Properties predicted by machine learning for possibly hypothetical materials (not calculations):

With ML-r2SCAN, we obtain for SrSc(AsO4)2 in C2/m a bulk over shear modulus of 1.8. With ML-r2SCAN+U, we obtain for ordered Ta0.5Nb0.5CoO4 in C2/c a bulk over shear modulus of 2.2. Calculations on In4As3S in Pm-3m with ML-r2SCAN yield a bulk over shear modulus of 1.9. Calculations on Mg3In3Fe2N4O19 in P2_1 with ML-r2SCAN yield a bulk over shear modulus of 2.3. With ML-r2SCAN, we obtain for Nd2CuGa3 in Imm2 a bulk over shear modulus of 1.9. With ML-r2SCAN, we obtain for PrCu2Ge2 in I4/mmm a bulk over shear modulus of 1.7. With ML-r2SCAN+rVV10, we obtain for Ba7Sb4O in C2/m a bulk over shear modulus of 2.1. Calculations on MgMo6S8 in R-3 with ML-r2SCAN yield a bulk over shear modulus of 3.1. Calculations on BaSrScTaO6 in I-4 with ML-r2SCAN yield a bulk over shear modulus of 1.8. With ML-r2SCAN, we obtain for EuIn6Sn in P4/mmm a bulk over shear modulus of 4.3. Calculations on Hf6ReSn in Pm-3 with ML-r2SCAN yield a bulk over shear modulus of 2.9. With ML-r2SCAN, we obtain for Hf2NiAl3 in R-3m a bulk over shear modulus of 1.4. Calculations on Sr4LaSc2AlO10 in P2_1/c with ML-r2SCAN yield a bulk over shear modulus of 1.8. Calculations on InBi2Te4 in R-3m with ML-r2SCAN+rVV10 yield a bulk over shear modulus of 2.6. Calculations on Ga5Si15Bi8 in P4/ncc with ML-r2SCAN yield a bulk over shear modulus of 1.8. With ML-r2SCAN, we obtain for Cr11Fe11P10 in Cccm a bulk over shear modulus of 1.4. With ML-r2SCAN, we obtain for ordered Si1.5Ge0.5Ni in P4/mmm a bulk over shear modulus of 3.2. Calculations on Co4AuSi in C2/m with ML-r2SCAN yield a bulk over shear modulus of 2.8. Calculations on Ba3MgIrO6 in R-3c with ML-r2SCAN yield a bulk over shear modulus of 2.3. Calculations on Sr3Ag4Si4 in Immm with ML-r2SCAN yield a bulk over shear modulus of 2.0. Calculations on Pr3CuSi3 in Imm2 with ML-r2SCAN yield a bulk over shear modulus of 1.6. Calculations on MnIr2Pt in P4/mmm with ML-r2SCAN yield a bulk over shear modulus of 1.8. Calculations on C5H5ClCuN3O2 in P2_1/c with ML-r2SCAN+rVV10 yield a bulk over shear modulus of 2.8. With ML-r2SCAN, we obtain for LaPdMg2Ga2 in Cmmm a bulk over shear modulus of 1.8.